La2ZnPtO6 (lanthanum zinc platinum oxide) (#148) / ML-DFT-r2SCAN / hole density of states mass: 4.5 m_e
Pd2OF3 (#63) / ML-r2SCAN+U / hole density of states mass: 3.52 m_e